A fitted model's guesses for known or invented materials (not calculations):

CrIrF<sub>6</sub> (space group R-3, #148) / ML-r2SCAN+U / spacing between the uppermost valence band and the next one of like spin 0.04 eV
NaBaTbBr<sub>6</sub> (space group P-31c, #163) / ML-r2SCAN + SOC (remark: 4f levels left out) / r2SCAN+SOC band gap 4.8 eV